At the ML-r2SCAN+U and HSE06 level, Ba3Co2Fe2Mo6O48V11 in No. 164 shows a static dielectric constant of 14.3.